Surrogate-model predictions

We ran ML-estimated r2SCAN+rVV10 on hexagonal Be(0001)/cubic Mg2GeO4(110) (remark: this method failed a lab check: work of separation) and found that its work of separation is 1.85 J m⁻².

We ran ML-estimated r2SCAN+rVV10 on rhombohedral Y2C(10-14)/orthorhombic K2SO4(001) (remark: this method failed a lab check: work of separation) and found that its work of separation is 0.6 J m⁻².

We ran ML-estimated r2SCAN+rVV10 on cubic Al(100)/monoclinic HfSe3(101) (remark: this method failed a lab check: work of separation) and found that its work of separation is 1.03 J m⁻².

When Fddd TiSi2(111) on P63/mmc CuAlO2(10-10) is calculated with ML-estimated r2SCAN+rVV10 (remark: this method failed a lab check: work of separation), the work of separation is 1.19 J m⁻².

When trigonal Ta2N(0001)/cubic Ta(111) is calculated with ML-estimated r2SCAN+rVV10, the work of separation is 4.72 J m⁻².

When cubic Nb3Sn(110)/tetragonal HgCdTe2(100) [zincblende (110)] is calculated with ML-estimated r2SCAN+rVV10 (remark: this method failed a lab check: work of separation), the work of separation is 2.52 J m⁻².

We ran ML-estimated r2SCAN+rVV10 on hexagonal MoP(10-11)/cubic TlCl(110) (remark: this method failed a lab check: work of separation) and found that its work of separation is 1.01 J m⁻².

We ran ML-estimated r2SCAN+rVV10 on hexagonal NbAu2(11-20)/tetragonal Sn(100) and found that its work of separation is 2.27 J m⁻².

We ran ML-estimated r2SCAN+rVV10 on Fd-3m ScNi2(111) on R-3m KTbS2(0001) (remark: this method failed a lab check: work of separation) and found that its work of separation is 0.44 J m⁻².

When cubic GdSb(100)/cubic Cu2O(110) is calculated with ML-estimated r2SCAN+rVV10 (remark: this method failed a lab check: work of separation), the work of separation is 1.8 J m⁻².

We ran ML-estimated r2SCAN+rVV10 on the interface between Ga(010) and rock salt-structured KBr(110) (remark: this method failed a lab check: a work of adhesion's change between two substrates) and found that its work of separation is 0.4 J m⁻².

When rhombohedral Bi(0001)/cubic InAs(111)A is calculated with ML-estimated r2SCAN+rVV10 (remark: this method failed a lab check: work of separation), the work of separation is 0.45 J m⁻².

When orthorhombic Ga(001)/tetragonal MoSi2(101) is calculated with ML-estimated r2SCAN+rVV10, the work of separation is 2.16 J m⁻².

When cubic Cs(100)/hexagonal HfB2(10-11) is calculated with ML-estimated r2SCAN+rVV10, the work of separation is 0.73 J m⁻².

We ran ML-estimated r2SCAN+rVV10 on cubic Au(111)/cubic ScNiBi(110) (remark: this method failed a lab check: work of separation) and found that its work of separation is 2.04 J m⁻².

When the interface between CuPd(110) and GeO2(100) (rutile type) is calculated with ML-estimated r2SCAN+rVV10 (remark: this method failed a lab check: a work of adhesion's change between two substrates), the work of separation is 0.85 J m⁻².